Estimated by a model fitted to DFT

ML-estimated r2SCAN+rVV10 predicts that NdPt$_2$(110) (Fd$\bar{3}$m) covered by CaAg(001) (Cmcm) has a work of separation of 2.38 J/m².